Machine-learning estimates, not calculations

* tetragonal Sn(100)/cubic HfN(100) interface: estimated r²SCAN+rVV10 work of separation 1.63 J/m²
* P-3m1 Ni2In3(10-10) on I4/m Ga2Te5(100): estimated r²SCAN+rVV10 (remark: this method failed a lab check: work of separation) work of separation 1.12 J/m²
* Ta2O5(111)/Sb(0001) interface: estimated r²SCAN+rVV10 (remark: this method failed a lab check: a work of adhesion's change between two substrates) work of separation 0.29 J/m²
* oP10-CrB4(101)/cubic YPd3(110) interface: estimated r²SCAN+rVV10 work of separation 3.14 J/m²
* I4/m CsAgO(110) on Cmcm Sr3Sn2O7(100): estimated r²SCAN+rVV10 work of separation 0.44 J/m²
* orthorhombic GeSe(100)/B1 NaI(100) interface: estimated r²SCAN+rVV10 work of separation 0.28 J/m²
* R-3m AgScO2(01-12) on P-3m1 SnSe2(0001): estimated r²SCAN+rVV10 work of separation 0.46 J/m²
* cubic MgSe2(100)/matlockite-type BaHCl(001) interface: estimated r²SCAN+rVV10 work of separation 0.54 J/m²
* I-42d ZnSnP2(110) on Fddd InOF(100): estimated r²SCAN+rVV10 work of separation 1.35 J/m²
* Be(0001) on Sr-ended SrZrO3(101) (orthorhombic perovskite structure): estimated r²SCAN+rVV10 (remark: this method failed a lab check: a work of adhesion's change between two substrates) work of separation 0.97 J/m²
* La2SiO5(100)/Cu(001) interface: estimated r²SCAN+rVV10 (remark: this method failed a lab check: a work of adhesion's change between two substrates) work of separation 1.09 J/m²
* FeSi-type PdGa(100)/cubic PrH2(111) interface: estimated r²SCAN+rVV10 work of separation 1.76 J/m²
* tetragonal BaTiO3(100)/orthorhombic BaZnF4(010) interface: estimated r²SCAN+rVV10 work of separation 1.03 J/m²
* cubic HfN(100)/D0a Cu3Al(001) interface: estimated r²SCAN+rVV10 work of separation 2.28 J/m²
* CsCl-type VTc(100)/tetragonal PbF4(001) interface: estimated r²SCAN+rVV10 (remark: this method failed a lab check: work of separation) work of separation 6.97 J/m²
* rhombohedral NaYS2(0001)/cubic K2PtCl6(110) interface: estimated r²SCAN+rVV10 work of separation 0.39 J/m²
* Fddd Sc2S3(001) on R-3m KLuS2(10-11): estimated r²SCAN+rVV10 work of separation 0.49 J/m²
* tetragonal NbP(101)/γ-Li3PO4(100) interface: estimated r²SCAN+rVV10 (remark: this method failed a lab check: work of separation) work of separation 0.67 J/m²
* α-Al(110)/face-centered cubic Ag(100) interface: estimated r²SCAN+rVV10 work of separation 1.78 J/m²
* cubic BaSnO3(100)/cubic CdTe(100) interface: estimated r²SCAN+rVV10 work of separation 0.78 J/m²
* tetragonal Sr4As2O(001)/trirutile-type Bi2MgO6(100) interface: estimated r²SCAN+rVV10 work of separation 3.06 J/m²
* cubic RuAl(111)/orthorhombic TlAgTe(001) interface: estimated r²SCAN+rVV10 (remark: this method failed a lab check: work of separation) work of separation 2.36 J/m²
* cubic Fe(110)/high-temperature hexagonal BaAl2O4(0001) interface: estimated r²SCAN+rVV10 (remark: this method failed a lab check: work of separation) work of separation 1.31 J/m²
* cubic ZnS(110)/orthorhombic AlInN2(100) [wurtzite (11-20)] interface: estimated r²SCAN+rVV10 work of separation 0.67 J/m²